# Properties predicted by machine learning for materials that may not exist (not simulated directly)

ML-r2SCAN run on Nb2AlC/β-Ga2O3(100) finished: interface energy = -1.3 J/m²